Machine-learning estimates, not calculations

Calculations on delafossite PtCoO₂ (0001) on top of cubic Fe (111) with ML-r2SCAN+rVV10 yield a work of separation of 5.32 J/m².

Calculations on hexagonal Nd (0001) on top of tetragonal Si₃Ge (112) [diamond structure (110)] with ML-r2SCAN+rVV10 (remark: this method failed a lab check: work of separation) yield a work of separation of 2.8 J/m².

Calculations on Fm-3m Rh(110) on I41/amd Sn(100) with ML-r2SCAN+rVV10 yield a work of separation of 3.72 J/m².

With ML-r2SCAN+rVV10, we obtain for cubic Ir (111) on top of orthorhombic Cu₂GeTe₃ (010) a work of separation of 2.23 J/m².

With ML-r2SCAN+rVV10, we obtain for CsCl-type PrMg (100) on top of cubic Cu₃Au (110) a work of separation of 2.68 J/m².

Calculations on trigonal MgI₂ (0001) on top of cubic AgBr (111) with ML-r2SCAN+rVV10 yield a work of separation of 0.26 J/m².

Calculations on cubic ZrRu (111) on top of hexagonal Zr₅Si₃ (0001) with ML-r2SCAN+rVV10 yield a work of separation of 5 J/m².

Calculations on P6/mmm LaCu2(10-11) on P-3m1 CaMg2N2(10-11) with ML-r2SCAN+rVV10 (remark: this method failed a lab check: work of separation) yield a work of separation of 1.11 J/m².